Neural-network predictions for materials that may not exist

We ran ML-r2SCAN meta-GGA on MgPd$_{7}$Sb$_{2}$Ge$_{2}$ (I4/mmm) and found that its electrical resistivity times electron mean free path (ρ·λ) for transport along the best axis is 12.4 ×10⁻¹⁶ Ω m².

When Ge$_{3}$RhZn$_{2}$ (P4/mmm) is calculated with ML-r2SCAN meta-GGA, the electrical resistivity times electron mean free path (ρ·λ) for transport along the best axis is 11.3 ×10⁻¹⁶ Ω m².

We ran ML-r2SCAN meta-GGA on PdAu$_{4}$Zn$_{5}$ (P4/mmm) and found that its electrical resistivity times electron mean free path (ρ·λ) for transport along the best axis is 8.8 ×10⁻¹⁶ Ω m².

We ran ML-r2SCAN meta-GGA on VNiZn (P4/nmm) and found that its electrical resistivity times electron mean free path (ρ·λ) for transport along the best axis is 9.2 ×10⁻¹⁶ Ω m².